Estimates, from a fitted model

Table. ML-estimated specific resistance [μΩ cm].
Cu4NaSe3 180
CaPt3Si 42
AuIn4Sr 27
BPtIn3.2Zn0.8 26
cobalt diboride (CoB2) 37
IrCu5 14
Ni2Al4Tm2Er3Sr6 71
Ni3Si2Se2 60